Machine-learning estimates, not calculations

surrogate r²SCAN run on monoclinic HfO2 (space group No. 14), Au interstitial migration, q = +2 finished: migration barrier = 3.31 eV
ML-estimated HSE run on 4H-SiC (space group No. 186), S_C–S_C center (remark: shallow levels aren't counted) finished: E_c − ε(+/0) = 0.32 eV
surrogate HSE run on InGaZnO4 (space group P2/m), Lu on In's site next to interstitial Ga, an ordered alloy (remark: shallow levels aren't counted) finished: ε(3+/+) − E_v = 2.66 eV
ML-predicted r²SCAN run on bixbyite In2O3 (space group No. 206), Ta interstitial migration, q = +1 finished: migration barrier = 1.82 eV